Approximate values from a learned model for real and hypothetical materials.

crystal & space group & case & theory & remark & result \\
\hline
SiO$_{2}$/HfO$_{2}$ (amorphous, oxide dipole layer with P/Nd = 75/25) & - & - & ML-DFT-r2SCAN & a learned potential made the glass; this method failed a lab check; the HfO2 is largely crystalline & threshold shift -0.495 V \\
indium(III) fluoride & #165 & fluorine self-interstitial (F$_\text{i}$) & ML-DFT-HSE06 & further charges may be stable & transition level above valence band (+1/0) 1.23 eV \\
film of orthorhombic GeSe(100) on tetragonal RbAgO(110) & - & - & ML-r2SCAN+rVV10 with HSE06 band edges & - & valence offset (film less substrate) 0.41 eV \\
Tl$_{2}$Fe$_{3}$SeS$_{3}$ & #161 & - & ML-r2SCAN+rVV10 & - & shear modulus 15.5 GPa \\
NaSnPaS4 & P321 & - & ML-r2SCAN+rVV10 & - & formation energy -1.34 eV/atom \\
Si0.28125Ge0.71875/Si0.71875Ge0.28125 on Ge(110) & - & - & ML-HSE06 + SOC & this method failed a lab check & electron barrier from the first layer into the second -0.26 eV \\
zinc-blende ZnTe(110) grown on cubic BeSe(110) & - & - & ML-r2SCAN+rVV10 & this method failed a lab check & work of separation 0.16 J/m² \\
Cs2SnHgAsP3 & Cm & - & ML-DD-RSH-CAM with spin-orbit coupling & - & predicted band gap 1.77 eV \\
interface of Ge with In$_{0.0625}$Al$_{0.4375}$Ga$_{0.5}$As$_{0.1875}$P$_{0.8125}$ on a (110) GaP substrate & - & - & ML-HSE06 + SOC & this method failed a lab check & electron barrier from the first layer into the second 0.16 eV \\
a-(Y$_{2}$O$_{3}$)$_{0.611}$(Al$_{2}$O$_{3}$)$_{0.241}$(SiO$_{2}$)$_{0.148}$ & - & - & an ML model of a learned potential & - & density 4.44 g/cm³ \\
Cmc21 Cs2S3(010) on I-42d AgGaTe2(101) & - & - & ML-r2SCAN+rVV10 & this method failed a lab check & work of separation 0.40 J/m² \\
a-(B$_{2}$O$_{3}$)$_{0.235}$(ZnO)$_{0.37}$(SiO$_{2}$)$_{0.235}$(GeO$_{2}$)$_{0.16}$ & - & - & ML-r2SCAN+rVV10 & a learned potential made the glass & Young's modulus 56 GPa \\